Machine-learning estimates, not calculations

At the estimated HSE06 level, the Se-on-As substitution with Ti at a site normally held by Ga as its nearest neighbour in zinc-blende GaAs (F-43m) shows a binding energy (positive if they attract) (Fermi level at the valence band's top) of -0.37 eV.
At the surrogate HSE06 level, a complex of Sb on the W site and substitutional Sn on the W sublattice in 2H-WSe2 (P63/mmc) shows a neutral-state association energy of 0.03 eV.